Estimates, from a fitted model

Each compound, then its ML-estimated melting temperature T_m [kelvin]
P6Br4O2 (P21/c) 500
K3EuF6 1200
K3ZnBr5 (I4/mcm) 770
RhSeF 1200
HfSe 2400
CaAl2Ge2O8 1800
Cs3PrBr6 1000
Ta2SiO7 1900